Approximate values from a learned model (not calculations)

| formula | symmetry | system | functional | remark | result |
|---|---|---|---|---|---|
| YSc₃Se₆ | P2₁/m | substitutional N on the Se site | ML-r2SCAN with HSE06 band edges | further charges may be stable | transition level above valence band (0/-1) 0.02 eV |
| PdZr₂Cu₆ | Imm2 | - | ML-r2SCAN | - | plasma frequency 3.68 eV |
| amorphous 65SnO₂·23MgO·7ZnO·5HfO₂ | - | - | ML-r2SCAN+rVV10 | a learned potential made the glass | density 6.16 g/cm³ |
| Li₂NaVSe₄ | I4̄2m | - | ML-r2SCAN+rVV10 | - | energy of formation -1.06 eV/atom |
| AgAcSe₂ | R3̄m | Ag interstitial migration, path: the easiest | ML-r2SCAN on a learned potential's paths | - | migration barrier 0.27 eV |
| Ca₂N/β-Ga₂O₃(001) contact | - | - | ML-r2SCAN | - | interface energy -3.18 J/m² |
| Rh3Si2Ge3P6 | I-43m | Ge vacancy, in the growth that favours it most | ML-r2SCAN with HSE06 band edges | further charges may be stable | formation energy with Fermi level in mid gap 1.55 eV |
| Fm3̄m HoS(100) on Pa3̄ PtP₂(100) | - | - | ML-r2SCAN+rVV10 with HSE06 band edges | this method failed a lab check; 4f levels left out | electron barrier 1.17 eV |